crystal & symmetry & system & theory & formation energy [eV] \\
\hline
tetragonal Mo2MnCaO8 & I-4m2 & neutral O vacancy, μ_O at the O-rich limit & ML-r2SCAN+U & 4.89 \\
Lu2NiAg & Fm-3m & neutral Ni vacancy, Ni-rich & ML-DFT-r2SCAN & 1.06 \\